* P4/mmm Ba2Nb5O9(001) on Pnma GeS(100): ML-r2SCAN+rVV10 (remark: this method failed a lab check) work of separation 0.79 J m-2
* F-43m ScPtSb(100) on P63/mmc Tb(10-10): ML-r2SCAN+rVV10 (remark: this method failed a lab check) work of separation 2.63 J m-2
* hexagonal Mg(0001) with a body-centered cubic W(110) overlayer: ML-r2SCAN+rVV10 (remark: this method failed a lab check) work of separation 2.87 J m-2
* orthorhombic AlGaN<sub>2</sub>(010) [wurtzite (10-10)] with a tetragonal Ba<sub>2</sub>ZrO<sub>4</sub>(001) overlayer: ML-r2SCAN+rVV10 (remark: this method failed a lab check) work of separation 1.29 J m-2